If I recall correctly, S₄Sm₄Te₃ has an ML-estimated band gap energy of 1.23 eV.